Estimated by a model fitted to DFT

α-CaF₂(111) on hexagonal YSF(0001) by ML-r2SCAN+rVV10 -> interfacial work of separation 1.15 J/m2